Machine-learning estimates, not calculations

| formula | symmetry | case | theory | result |
|---|---|---|---|---|
| HfO2 | Pca21 | B on Hf's site next to Ni on Hf's site | ML-estimated HSE | E_bind for B_Hf[3−] + Ni_Hf[3−] -> (B_Hf–Ni_Hf)[6−] (> 0 is attractive) -0.46 eV |
| 3C-SiC | F-43m, cubic | Nb diffusing interstitially, charge state 0 | ML-estimated r²SCAN | migration barrier 1.86 eV |